1. amorphous Si67La29B4 oxide: ML-r2SCAN with HSE06's shift (remark: a learned potential made the glass; this method failed a lab check) estimated optical gap E_opt from Tauc extrapolation 6.5 eV